# ML estimates (not simulated directly)

RhLa4Te in C222, orthorhombic by ML-r2SCAN meta-GGA -> intensity reflection coefficient at 450 nm 41.9 %
TiSiZn in P6_3/mmc, hexagonal by ML-r2SCAN meta-GGA -> intensity reflection coefficient at 450 nm 45.9 %
Sc2Au4Zn3 in Cmce by ML-r2SCAN meta-GGA -> intensity reflection coefficient at 450 nm 48.7 %
Pd2Zn3 in I4/mmm by ML-r2SCAN meta-GGA -> intensity reflection coefficient at 450 nm 45.5 %
RhZn24Al7Hf7Ba3 in Pmc2_1, orthorhombic by ML-r2SCAN meta-GGA -> intensity reflection coefficient at 450 nm 56.4 %
CoLaHf in Pnma, orthorhombic by ML-r2SCAN meta-GGA -> intensity reflection coefficient at 450 nm 53.8 %
Ir6MnGe4 in P-6m2, hexagonal by ML-r2SCAN meta-GGA -> intensity reflection coefficient at 450 nm 47.3 %
Sr9Cu15Si5Pt6 in C2/m, monoclinic by ML-r2SCAN meta-GGA -> intensity reflection coefficient at 450 nm 45.9 %
NbAlSi4Pt3 in R3m, rhombohedral by ML-r2SCAN meta-GGA -> intensity reflection coefficient at 450 nm 44.1 %
Ir9NaV2 in P4/mmm, tetragonal by ML-r2SCAN meta-GGA -> intensity reflection coefficient at 450 nm 69.7 %
RuTaSc in I4/mmm, tetragonal by ML-r2SCAN meta-GGA -> intensity reflection coefficient at 450 nm 52.1 %
TiB16Mo7 in Pmmn, orthorhombic by ML-r2SCAN meta-GGA -> intensity reflection coefficient at 450 nm 50.0 %